According to ML-r2SCAN, amorphous zirconium-nickel-nitrogen (54 at.% Zr, 33 at.% Ni and 13 at.% N) (remark: a learned potential made the glass) has an E_form of -0.62 eV atom⁻¹. At the ML-HSE06 level, the (110) surface of Bi3SbTeSe3S4 (Cm) (from the bulk band edges) shows an ionisation energy of 5.55 eV.